Surrogate-model predictions for known or invented materials (not first-principles results):

compound	method	remark	barrier height for electrons going from the semiconductor to the insulator [eV]
a-In<sub>0.7</sub>Zn<sub>0.3</sub>O<sub>1.35</sub>/GaN gate stack	ML-r2SCAN with hybrid band edges	a learned potential made the glass; this method failed a lab check	-1.61
a-Nb<sub>0.7</sub>Ga<sub>0.3</sub>O<sub>2.2</sub>/GaN gate stack	ML-r2SCAN with hybrid band edges	a learned potential made the glass; this method failed a lab check	1.03